ML estimates for materials that may not exist:

We ran ML-r²SCAN+U+rVV10 on CsKMnF4 [P21/m] and found that its distance to the next valence band of its spin is 0.020 eV.